Machine-learning estimates, not calculations

At the estimated HSE06 level, Al_C–Be_Si in 4H-SiC shows an Eb for Al_C^{0} + Be_Si^{2-} -> (Al_C-Be_Si)^{2-} (energy released on pairing) of 1.15 eV. At the ML-HSE06 level, F_O–La_Hf in monoclinic HfO2 (#14) (remark: shallow levels aren't counted) shows a (0/+) charge transition level above the VBM of 0.51 eV. At the ML-estimated HSE06 level, Al_Si–Mn_i in zircon-type HfSiO4 shows an Eb for Al_Si^{-} + Mn_i^{2+} -> (Al_Si-Mn_i)^{+} (energy released on pairing) of 1.24 eV. At the ML-predicted HSE06 level, C on N's site next to interstitial C in wurtzite GaN (P63mc) shows an Eb for C_N^{0} + C_i^{2+} -> (C_N-C_i)^{2+} (energy released on pairing) of 2.22 eV. According to ML-predicted HSE06, Ag_Zr–Sr_Zr in baddeleyite (ZrO2) has an Eb for neutral defects (energy released on pairing) of 1.1 eV. At the surrogate HSE06 level, Al_Ge–Fe_i in diamond-cubic Ge (#227) (remark: shallow levels aren't counted) shows a (0/+) charge transition level below the CBM of 0.71 eV. According to ML-predicted r2SCAN, S_i diffusion in C (#227) (diamond-cubic, q=-2) has a migration barrier of 3.87 eV. According to estimated HSE06, Cd on In's site next to Hf on In's site in bixbyite In2O3 (Ia-3) has an Eb for Fermi level at the host's own trapped hole's level (energy released on pairing) of -0.14 eV. At the ML-predicted HSE06 level, As_In–Se_P in zinc-blende InP (#216) (remark: shallow levels aren't counted) shows a (+/2+) charge transition level above the VBM of 0.02 eV. At the ML-estimated HSE06 level, Al on Si's site next to As on O's site in alpha-quartz SiO2 (P3221) shows an Eb for Al_Si^{+} + As_O^{3+} -> (Al_Si-As_O)^{4+} (energy released on pairing) of 5 eV. At the ML-predicted HSE06 level, C on La's site next to Mn on La's site in hexagonal La2O3 (P-3m1) (remark: shallow levels aren't counted) shows a (3-/-) charge transition level below the CBM of 1.23 eV. According to ML-estimated HSE06, Fe_Al–C_i in theta-Al2O3 (#12) (remark: shallow levels aren't counted) has a (2+/3+) charge transition level above the VBM of 0.3 eV. According to ML-predicted HSE06, Al on Zn's site next to S on O's site in wurtzite ZnO (P63mc) has an Eb for Al_Zn^{+} + S_O^{0} -> (Al_Zn-S_O)^{+} (energy released on pairing) of -0.33 eV. At the ML-HSE06 level, Se_Si–Cr_i in Si-I shows an Eb for Se_Si^{0} + Cr_i^{0} -> (Se_Si-Cr_i)^{0} (energy released on pairing) of 0.98 eV. According to estimated HSE06, Nb_Al–V_N in wurtzite AlN (remark: shallow levels aren't counted) has a (3+/4+) charge transition level above the VBM of 0.16 eV. According to ML-estimated HSE06, In_Zr–F_i in HfZrO4 (#7) (ordered alloy) (remark: shallow levels aren't counted) has a (2-/0) charge transition level above the VBM of 1.51 eV. According to surrogate HSE06, Se_As–Na_i in zinc-blende GaAs has an Eb for Se_As^{+} + Na_i^{+} + 2 e⁻ -> (Se_As-Na_i)^{0} (energy released on pairing) of -0.06 eV. At the ML-HSE06 level, In_Mo–Re_Mo in 2H-MoS2 (#194) shows an Eb for neutral defects (energy released on pairing) of 1.43 eV.